Estimated by a model fitted to DFT

With ML-predicted HSE06, we obtain for the S_N-F_i pair in wurtzite GaN a pair binding energy (S_N(+1) + F_i(-1) → S_N–F_i(0)) of 0.67 eV.
Calculations on one Ge atom in place of a host Ga atom immediately neighbouring C at a site normally held by Ga in 3C-GaP with ML-estimated HSE06 yield a binding energy associated with C_Ga(-1) + Ge_Ga(+1) → C_Ga–Ge_Ga(0) of 0.56 eV.
Calculations on one S atom in place of a host C atom and H on the Si sublattice on neighbouring sites in 4H-SiC (space group P63mc) with estimated HSE06 (remark: shallow levels aren't counted) yield a 0/-1 thermodynamic level below the CBM of 1.47 eV.
Calculations on the Sn interstitial, q = 0 in TiO2 (space group I41/amd) (anatase) with estimated r2SCAN yield a kinetic barrier to long-range diffusion of 1.02 eV.
With estimated hybrid DFT (HSE06), we obtain for Te on Si's site next to interstitial vanadium (V, which isn't a vacancy) in diamond cubic Si (space group Fd-3m) a binding energy Eb (Te(Si) (q = +1) + vanadium(i) (q = +1) → (Te(Si)-vanadium(i)) (q = +2), positive if bound) of 0.34 eV.
With estimated HSE06, we obtain for Ca substituting for Si next to substitutional K on the Ge site in SiGe, ordered as zinc blende (the real alloy is random) a defect-pair binding energy for Ca_Si(0) + K_Ge(+1) → Ca_Si–K_Ge(+1) of 1.77 eV.
Calculations on the P_Ga-Co_i complex in zinc-blende GaSb with ML-estimated HSE06 yield a Fermi-level-dependent binding energy at the conduction band's bottom of 0.42 eV.
With estimated HSE06, we obtain for O replacing an As atom beside Al in place of one Ga atom in zinc-blende GaAs (space group F-43m) a complex binding energy, Al_Ga(0) + O_As(-1) → Al_Ga–O_As(-1) of 0.58 eV.
Calculations on beryllium replacing a silicon atom next to a carbon atom occupying a nitrogen site in β-Si3N4 with ML-HSE06 yield a binding energy (attraction positive) for Be_Si(0) + C_N(+1) + 2 h⁺ → Be_Si–C_N(+3) of 3.52 eV.
With ML-estimated HSE06, we obtain for the nearest-neighbour pair of interstitial F and an extra Na atom between lattice sites in α-quartz SiO2 (space group P3221) (remark: shallow levels aren't counted) a +1/0 level, VBM-referenced of 0.89 eV.
With ML-estimated r2SCAN, we obtain for the -1 state of vacancy-assisted Re on Zn sites (with V_Zn) in zinc-blende ZnTe a migration barrier of 1.7 eV.
With estimated r2SCAN, we obtain for Si migration by the interstitial mechanism in Ga2O3 (space group C2/m) (β-phase, charge +2) a long-range migration barrier of 1.09 eV.
With surrogate HSE06, we obtain for one Li atom in an interstitial position adjacent to the Ni_i defect in monoclinic HfO2 (space group P21/c) (remark: shallow levels aren't counted) a CBM-referenced depth of ε(+2/+1) of 2.71 eV.
With surrogate r2SCAN, we obtain for Ge on interstitial sites, q = -2 in LaAlO3 (rhombohedral) a hopping barrier for long-range diffusion of 1.13 eV.
With ML-predicted r2SCAN, we obtain for Pt(i) in the +2 charge state in YOF (rhombohedral) an energy barrier for diffusion (excluding formation) of 1.91 eV.
With estimated HSE06, we obtain for C on O's site next to O on La's site in hexagonal La2O3 (space group P-3m1) (remark: shallow levels aren't counted) a E_C − ε(-1/-3) of 1.35 eV.
Calculations on Sc replacing a Mo atom beside substitutional Cl on the S sublattice in molybdenite (MoS2) (space group P63/mmc) with surrogate HSE06 (remark: shallow levels aren't counted) yield a transition level above valence band (0/-1) of 0.17 eV.
With ML-HSE06, we obtain for substitutional germanium on the zirconium sublattice next to phosphorus on the oxygen site in monoclinic ZrO2 (space group P21/c) a binding energy of the complex formed via Ge_Zr(0) + P_O(+3) → Ge_Zr–P_O(+3) of 2.58 eV.
Calculations on the nearest-neighbour configuration of substitutional F on the O site and the Cu_i defect in alpha-Al2O3 (space group R-3c) with surrogate HSE06 yield a fixed-charge binding energy for F_O(+1) + Cu_i(+2) → F_O–Cu_i(+3) of -0.74 eV.
Calculations on interstitial bromine diffusion in BN (space group F-43m) (zinc-blende, charge +1) with estimated r2SCAN yield a rate-limiting migration barrier of 2.82 eV.
Calculations on a nearest-neighbor pair of a lithium interstitial and interstitial hydrogen in C (space group Fd-3m) with ML-estimated HSE06 yield a binding energy (positive if they attract) (H_i(0) + Li_i(+1) → H_i–Li_i(+1)) of 1.02 eV.
With surrogate HSE06, we obtain for Sr on Hf's site next to interstitial Mn in Hf0.5Zr0.5O2 in hafnia's polar orthorhombic form, with Hf and Zr in alternate (001) planes (remark: shallow levels aren't counted) a +2/+1 ionization level above the VBM of 1.95 eV.
Calculations on a complex of Mg on the B site and Y at a B site in cubic BAs with surrogate HSE06 yield an equilibrium binding energy at the valence band's top of 0.29 eV.
Calculations on Y occupying one Ge site in the first coordination shell of Sr at a site normally held by Ge in quartz-type GeO2 with ML-estimated HSE06 (remark: shallow levels aren't counted) yield a position of the -1/-2 level above the VBM of 3.28 eV.